Q: What does ML-r2SCAN with HSE06 band edges give for a F dopant on a Se site (FSe) in Ag$_{2}$CdSiTeSe$_{3}$ [Cm] (at the allowed chemical potentials that minimize its formation energy) (remark: further charges may be stable)?
A: The formation energy with the Fermi level at midgap is 1.23 eV.

Task: estimate the ML model of the study of a defect (r2SCAN, against HSE06's band edges, with one trapped carrier's self-interaction removed) result for a Be dopant on a B site (BeB) in PbZnB$_{2}$O$_{5}$ [C2] (remark: further charges may be stable).
Answer: defect formation enthalpy at mid-gap E$_{F}$ under the growth conditions most favourable to the defect 0.45 eV